# Machine-learning estimates for known or invented materials

ML-r2SCAN+rVV10 shifted to the HSE06 gap gives Si18H26I4O10S2 [P-1] an onset of direct absorption at 1 per μm of 4.24 eV.
ML-r2SCAN predicts that PtNi3Ta3 [C2/m] has a largest atomic moment of 0.214 μB.